ML-r²SCAN+rVV10 with HSE06 band edges gives Fm-3m SrF2(110) on Fm-3m LiF(100) a band offset VBM(SrF2) − VBM(LiF) of 0.23 eV.
ML-r²SCAN+rVV10 with HSE06 band edges gives a CdTe (110)/CaCN2 (11-20) heterostructure a band offset VBM(CdTe) − VBM(CaCN2) of 0.85 eV.
ML-r²SCAN+rVV10 with HSE06 band edges predicts that a cubic ZnS (100)/CuGaS2 (110) heterostructure has a band offset VBM(ZnS) − VBM(CuGaS2) of -0.89 eV.
ML-r²SCAN+rVV10 with HSE06 band edges gives a K3Bi (10-10)/ilmenite-type CaSnO3 (01-12) heterostructure a band offset VBM(K3Bi) − VBM(CaSnO3) of 3.64 eV.
ML-r²SCAN+rVV10 with HSE06 band edges gives a NaInSe2 (01-12)/MgAl2O4 (111) heterostructure, lattice match 3 a band offset VBM(NaInSe2) − VBM(MgAl2O4) of 0.95 eV.
ML-r²SCAN+rVV10 with HSE06 band edges predicts that a ZnTe (110)/Ba2ZrO4 (001) heterostructure has a band offset VBM(ZnTe) − VBM(Ba2ZrO4) of 1.47 eV.
ML-r²SCAN+rVV10 with HSE06 band edges gives a PrOI (001)/NaNO3 (0001) heterostructure (remark: 4f levels left out) a band offset VBM(PrOI) − VBM(NaNO3) of 1.19 eV.
ML-r²SCAN+rVV10 with HSE06 band edges predicts that a ZnCl2 (100)/SrBi2Ta2O9 (100) heterostructure has a band offset VBM(ZnCl2) − VBM(SrBi2Ta2O9) of -0.04 eV.
ML-r²SCAN+rVV10 with HSE06 band edges predicts that a Li3N (10-10)/K3Sb (10-10) heterostructure has a band offset VBM(Li3N) − VBM(K3Sb) of -0.38 eV.
ML-r²SCAN+rVV10 with HSE06 band edges gives a Ba2ZnSb2 (010)/RbN3 (001) heterostructure a band offset VBM(Ba2ZnSb2) − VBM(RbN3) of 3.69 eV.
ML-r²SCAN+rVV10 with HSE06 band edges predicts that a TeO2 (101)/MgO (100) heterostructure has a band offset VBM(TeO2) − VBM(MgO) of -0.34 eV.
ML-r²SCAN+rVV10 with HSE06 band edges gives a cubic CdSe (100)/La2O2S (0001) heterostructure a band offset VBM(CdSe) − VBM(La2O2S) of 0.63 eV.